Estimated by a model fitted to DFT

Calculations on monoclinic HfSe₃(001) with a rhombohedral RbLaO₂(101̄4) overlayer with ML-predicted r2SCAN+rVV10 yield a work of separation of 0.51 J/m².